# Surrogate-model predictions for possibly hypothetical materials

Calculations on interstitial Cu in CuFeO2 (space group I41cd) with ML-HSE06 hybrid DFT (remark: further charges may be stable) yield a donor level (+/0) above Ev of 1.80 eV.
With ML-HSE06 hybrid DFT, we obtain for a Gd-on-C antisite defect in Gd₂(CN₂)₃ (space group R3̄c, rhombohedral) (remark: further charges may be stable) a donor level (+/0) above Ev of 2.48 eV.